Estimates, from a fitted model

# ML-estimated bandgap [eV]; ML-estimated bulk modulus [GPa]; ML-estimated volume per atom [Å³]; ML-estimated Debye temperature [K]; ML-estimated zero-frequency dielectric constant
AgIn2.7Ga0.3P2Se2, 1.10 56 26 230 11.4
Rb4S9Se3Si2Zn6, 3.42 33.1 25 240 8.0
Ga2AlWO6, 2.73 194 10.7 520 10.3
Na2GaAsSe4, 2.00 23.6 26 190 13.0
Cs2In0.02Sn0.97Cl5.98, 4.51 9.8 31 130 6.0
Cl3GeLi, 4.31 14.2 24 200 9.4
Ca0.96Ba0.04F2, 11.24 81 13.9 490 7.0
In0.54Ga0.46As, 0.75 65 25 270 14.2
Te0.9S0.1, 0.54 20.0 32 150 36.7
Br2OOs, 0.95 37.5 21 180 17.4
INaO2, 2.56 30.1 17.3 220 7.0
AgLu5Te8, 0.98 44.7 32 170 15.9
Ag0.6K0.4AsSe2 [Cc], 1.70 20.0 26 160 15.7
Li2EuSn0.98Ge0.02S4, 2.28 41.1 22 280 10.9
BrSbTe, 1.35 22.9 32 150 51
Pr0.2Ho4.8S7 [C2/m], 2.45 84 23 280 17.1
Ag6MnO14Ta3Tl3, 2.17 88 14.7 210 25.6
Sm1.8Pr0.2Zr2O7, 4.81 168 13.6 510 31.3
In8S4.3Te10.7, 1.21 27.3 31 170 21.6
Na0.9Li0.1O2, 1.92 28.0 13.1 350 6.2
C6Cs2IrN6Na, 6.16 23.1 20 200 5.4
Li3Hf2Bi3Cl6O7, 3.44 50 17.5 240 25.4
CsGeAsS4, 2.60 15.3 28 180 10.4
CsErMg4Te9Zn3, 1.92 27.3 32 180 10.2